Machine-learning estimates for real and hypothetical materials

* HfSe$_2$ monolayer on an Al(111) electrode: ML-r2SCAN+rVV10 with HSE06 band edges (remark: this method failed a lab check) Schottky barrier Φ$_n$ 0.21 eV
* ZrNCl monolayer on a Nb$_2$CS$_2$ electrode: ML-r2SCAN+rVV10 with HSE06 band edges (remark: this method failed a lab check) Schottky barrier Φ$_n$ 1.11 eV
* SnS$_2$ monolayer on a RuAl(110) electrode: ML-r2SCAN+rVV10 with HSE06 band edges (remark: this method failed a lab check) Schottky barrier Φ$_n$ 0.77 eV
* Sb$_2$Te$_3$ monolayer on a MoSi$_2$(110) electrode: ML-r2SCAN+rVV10 with HSE06 band edges (remark: this method failed a lab check) Schottky barrier Φ$_n$ -0.24 eV
* monolayer phosphorene on CoSi2(111): ML-r2SCAN+rVV10 with HSE06 band edges (remark: this method failed a lab check) Schottky barrier Φ$_n$ 0.56 eV
* Sb$_2$Te$_3$ monolayer on a Mo(111) electrode: ML-r2SCAN+rVV10 with HSE06 band edges (remark: this method failed a lab check) Schottky barrier Φ$_n$ -0.26 eV
* SnS monolayer on a PdTe$_2$ electrode: ML-r2SCAN+rVV10 with HSE06 band edges (remark: this method failed a lab check) Schottky barrier Φ$_n$ 1.31 eV
* WSSe monolayer (S side down) on a Mg(0001) electrode: ML-r2SCAN+rVV10 with HSE06 band edges (remark: this method failed a lab check) Schottky barrier Φ$_n$ 0.34 eV
* ZrS$_3$ monolayer on a Cu(111) electrode: ML-r2SCAN+rVV10 with HSE06 band edges (remark: this method failed a lab check) Schottky barrier Φ$_n$ 0.15 eV
* MoTe$_2$ monolayer on a RuAl(110) electrode: ML-r2SCAN+rVV10 with HSE06 band edges (remark: this method failed a lab check) Schottky barrier Φ$_n$ 0.68 eV
* Bi$_2$Te$_3$ monolayer on a ZrC(100) electrode: ML-r2SCAN+rVV10 with HSE06 band edges (remark: this method failed a lab check) Schottky barrier Φ$_n$ -0.75 eV
* SnO monolayer on a ZrTe$_2$ electrode: ML-r2SCAN+rVV10 with HSE06 band edges (remark: this method failed a lab check) Schottky barrier Φ$_n$ 2.71 eV
* monolayer arsenene on NiAl(110): ML-r2SCAN+rVV10 with HSE06 band edges (remark: this method failed a lab check) Schottky barrier Φ$_n$ 0.66 eV
* WSe$_2$ monolayer on a TaS$_2$ electrode: ML-r2SCAN+rVV10 with HSE06 band edges (remark: this method failed a lab check) Schottky barrier Φ$_n$ 1.94 eV
* SnO monolayer on a CoSi$_2$(111) electrode: ML-r2SCAN+rVV10 with HSE06 band edges (remark: this method failed a lab check) Schottky barrier Φ$_n$ 1.58 eV
* ZrS$_3$ monolayer on a Pt(110) electrode: ML-r2SCAN+rVV10 with HSE06 band edges (remark: this method failed a lab check) Schottky barrier Φ$_n$ 0.35 eV
* ZrS$_2$ monolayer on a TiTe$_2$ electrode: ML-r2SCAN+rVV10 with HSE06 band edges (remark: this method failed a lab check) Schottky barrier Φ$_n$ 0.28 eV
* α-In$_2$Se$_3$ monolayer (octahedral In down) on a TaS$_2$ electrode: ML-r2SCAN+rVV10 with HSE06 band edges (remark: this method failed a lab check) Schottky barrier Φ$_n$ 0.65 eV
* antimonene monolayer on a Ru(0001) electrode: ML-r2SCAN+rVV10 with HSE06 band edges (remark: this method failed a lab check) Schottky barrier Φ$_n$ 0.90 eV
* WS$_2$ monolayer on a graphite electrode: ML-r2SCAN+rVV10 with HSE06 band edges (remark: this method failed a lab check) Schottky barrier Φ$_n$ 0.71 eV
* MoSi$_2$N$_4$ monolayer on a Pd(100) electrode: ML-r2SCAN+rVV10 with HSE06 band edges (remark: this method failed a lab check) Schottky barrier Φ$_n$ 0.50 eV
* MoSi$_2$N$_4$ monolayer on a PdTe$_2$ electrode: ML-r2SCAN+rVV10 with HSE06 band edges (remark: this method failed a lab check) Schottky barrier Φ$_n$ 1.09 eV
* monolayer Bi2Se3 on Tl(0001): ML-r2SCAN+rVV10 with HSE06 band edges (remark: this method failed a lab check) Schottky barrier Φ$_n$ -0.89 eV
* WSi$_2$N$_4$ monolayer on an Ag(110) electrode: ML-r2SCAN+rVV10 with HSE06 band edges (remark: this method failed a lab check) Schottky barrier Φ$_n$ 0.50 eV